About these data: all values are estimated by a machine-learned model of the named method and are neither calculated nor measured. Some random noise has been added.

We report the ML-predicted r2SCAN meta-GGA dopant segregation energy for the Pt interstitial at the boundary between Si (001) and a film of NbGe2 (remark: an idealized interface) as -2.2 eV.
What does ML-predicted r2SCAN meta-GGA give for the dopant segregation energy of a single P atom replacing Si at the boundary between Si (001) and a film of Ag3Sn (relaxed from COD 9011118) (remark: an idealized interface)? about -0.7 eV.
Result for a substitutional N atom at the junction of Zn (hcp) and SiGe (110) (remark: an idealized interface), ML-predicted r2SCAN meta-GGA level, dopant segregation energy (positive if the dopant prefers the semiconductor interior to every interface site): -1.51 eV.
With the ML-predicted r2SCAN meta-GGA functional, the best-site segregation energy (interface minus semiconductor interior) for Zn substituting for Ge at the interface between HfSi and Ge (110) (remark: an idealized interface) works out to about -1.1 eV.
[ML-predicted r2SCAN meta-GGA] The segregation energy (dopant energy at the best interface site minus that inside the semiconductor) for the EuSi2/Si (001) heterointerface hosting a single Ag interstitial (remark: an idealized interface) is -3.07 eV.
The interface segregation energy (referenced to the dopant inside the semiconductor, negative if the best interface site attracts it) obtained with ML-predicted r2SCAN meta-GGA for substitutional Sb on the Si site located at the Si (111)/LaRh3 boundary (remark: an idealized interface) is about -0.9 eV.
When Sn occupying one Si site at the buried interface of Er5Si3 (Mn5Si3 type)-covered Si (001) (remark: an idealized interface) is treated with ML-predicted r2SCAN meta-GGA, the best-site segregation energy (interface minus semiconductor interior) is -0.3 eV.
Within the ML-predicted r2SCAN meta-GGA approximation, the best-site segregation energy for one Zn atom in place of a host Si atom at the interface between a-HfSiO4 and Si (001) (remark: an idealized interface; a learned potential made the glass) takes the value 0.1 eV.
The ML-predicted r2SCAN meta-GGA value of the dopant segregation energy for the PdSi/Ge (111) heterointerface hosting one Mg atom in place of a host Ge atom (remark: an idealized interface) is -2.2 eV.
Turning to the Mg_Si substitutional defect at the interface that Si (001) forms with Au3Cu (relaxed from COD 1510492) (remark: an idealized interface), the ML-predicted r2SCAN meta-GGA best-site segregation energy amounts to -2.11 eV.
Question: For substitutional Sb at the interface that SiGe (001) forms with a-La0.9Ga0.1O1.5 (remark: an idealized interface; a learned potential made the glass), what is the solute segregation energy (energy with the dopant at its preferred interface site less that with it in the semiconductor) in ML-predicted r2SCAN meta-GGA? Answer: -0.3 eV.
Based on ML-predicted r2SCAN meta-GGA, the segregation energy (minimum dopant energy over interface sites minus its energy within the semiconductor) for Pt at an interstitial site at the interface that Si (110) forms with VGe2 (CrSi2 type) (remark: an idealized interface) is estimated at -2.84 eV.
For an interstitial Cr atom where Cr meets Si (111) (remark: an idealized interface), ML-predicted r2SCAN meta-GGA gives the segregation energy (negative when the best interface site is more stable than a site inside the semiconductor) as about -2.9 eV.
With the ML-predicted r2SCAN meta-GGA functional, the dopant segregation energy for substitutional Se on the Si site at the boundary between SiGe3 (001) and a film of a-Hf0.7Ga0.3O1.85 (remark: an idealized interface; a learned potential made the glass) works out to -0.95 eV.
Our ML-predicted r2SCAN meta-GGA estimate of the dopant segregation energy (best interface site relative to the semiconductor interior, negative if the interface is preferred) for the Ca/Si (110) interface with the Sc_i defect (remark: an idealized interface) is about -0.9 eV.
Going by ML-predicted r2SCAN meta-GGA, the interface segregation energy (referenced to the dopant inside the semiconductor, negative if the best interface site attracts it) for YH2 on Si (001) with a single Mg atom replacing Si at the interface (remark: an idealized interface) should be -1.5 eV.
